Estimated by a model fitted to DFT

Formula; Theory; Remark; Work of interfacial separation [J m-2]
P4/mmm TiAl(101) on Cmc21 BaZnF4(110); ML-r2SCAN+rVV10; this method failed a lab check: work of separation; 1.38